1. Li₉Fe₁₁CoW₂O₂₈ in P1, no. 1: ML-r²SCAN and HSE06 optical permittivity ε_opt 4.63
2. TiNb₃Te₇WSe₃ in I4̄2m, no. 121: ML-r²SCAN+rVV10 predicted band gap E_g 0.00 eV
3. Na2NiC4 in C2/m: ML-HSE06 static dielectric constant κ 8.2
4. Sr₈Sb₄H₂O in I4/mmm, no. 139: ML-r2SCAN hole effective mass m_h* 0.55 m_e